# Predictions of a model fitted to DFT (not first-principles results)

[ML-r2SCAN] SrAgP in P-62m, neutral P vacancy, P-rich: formation energy without structural relaxation = 2.60 eV
[ML-r2SCAN] AlAmO3 in I4/mcm, neutral O vacancy, O-rich: formation energy without structural relaxation = 5.6 eV